ML estimates for materials that may not exist.

Q: What does ML-r2SCAN+rVV10 give for Cs3K2RbCa3Br12 (I4mm)?
A: The formation energy is -2.16 eV per atom.

Q: What does ML-r2SCAN+rVV10 give for rhombohedral Th3Sb3P (#161)?
A: The formation energy is -1.25 eV per atom.

Q: What does ML-r2SCAN give for cubic LaNbGaCu2Si2 (#216)?
A: The formation energy is -0.33 eV per atom.

Task: estimate the ML-r2SCAN result for NiW2B (R3m).
Answer: formation energy -0.13 eV per atom

Q: What does ML-r2SCAN give for YRhPtZn (F-43m)?
A: The formation energy is -0.79 eV per atom.

Task: estimate the ML-r2SCAN+rVV10 result for trigonal YInGeCl6 (#149).
Answer: formation energy -1.70 eV per atom

Q: What does ML-r2SCAN give for monoclinic Y3Sr2Zn4 (#12)?
A: The formation energy is -0.20 eV per atom.

Task: estimate the ML-r2SCAN result for hexagonal YBa4Ag (#191).
Answer: formation energy -0.01 eV per atom

Task: estimate the ML-r2SCAN result for Sc4RuCd3 (P4/mmm).
Answer: formation energy -0.43 eV per atom

Task: estimate the ML-r2SCAN result for double perovskite Ca2NiOsO6.
Answer: formation energy -2.10 eV per atom

Q: What does ML-r2SCAN give for monoclinic Cs6Sn2O7 (#14)?
A: The formation energy is -1.69 eV per atom.

Task: estimate the ML-r2SCAN+rVV10 result for monoclinic K2NdSbS4 (#13).
Answer: formation energy -1.48 eV per atom